Surrogate-model predictions

crystal & symmetry & case & functional & remark & result \\
\hline
HfZrO4 & Pc & Y on Zr's site next to interstitial Fe, an ordered alloy & estimated HSE & - & pair binding energy for (Y_Zr-Fe_i)^× from Y_Zr′ + Fe_i^• (energy cost of separating the pair) 0.31 eV \\
ZnTe & F-43m & B on Zn's site next to W on Zn's site & ML-estimated HSE & - & pair binding energy for neutral defects (energy cost of separating the pair) 0.8 eV \\
WSe2 & P63/mmc & Ta migration by the interstitial mechanism, bulk 2H, charge +1 & surrogate HSE & - & migration barrier 1.7 eV \\
α-quartz SiO2 & P3_221, trigonal & (H_i + P_Si) complex & estimated HSE & - & pair binding energy for (P_Si-H_i)^•• from P_Si^• + H_i^• (energy cost of separating the pair) -1.18 eV \\
InP & - & (Sc_In + C_P) complex & ML-estimated HSE & - & pair binding energy for neutral defects (energy cost of separating the pair) 0 eV \\
h-BN & P6$_{3}$/mmc & zinc replacing boron paired with fluorine replacing nitrogen & ML-estimated HSE & shallow levels aren't counted & ε(+/0) − Ev 3.75 eV \\
CuAu-I ordered InGaAs2 & - & (V_Ga + Na_Ga) complex, ordered alloy phase & ML-predicted HSE & - & pair binding energy for Fermi level in the middle of the gap (energy cost of separating the pair) 0.71 eV \\
monoclinic HfO2 & P2_1/c, monoclinic & (N_i + La_Hf) complex & estimated HSE & shallow levels aren't counted & ε(-/2-) − Ev 2.87 eV \\
tetragonal SnO & - & (Cu_i + S_O) complex & ML-estimated HSE & - & pair binding energy for Fermi level at the conduction band minimum (energy cost of separating the pair) 0.15 eV \\
4H-SiC & P63mc & vacancy of C next to interstitial Si & ML-predicted HSE & - & pair binding energy for (V_C-Si_i)^•• from V_C^× + Si_i^•• (energy cost of separating the pair) 4.25 eV \\
AlN & - & diffusion of interstitial Se, q=0 & estimated r²SCAN & - & migration barrier 1.44 eV \\
α-quartz GeO2 & P3_121, trigonal & (F_i + N_O) complex & ML-estimated HSE & shallow levels aren't counted & ε(3+/2+) − Ev 0.45 eV \\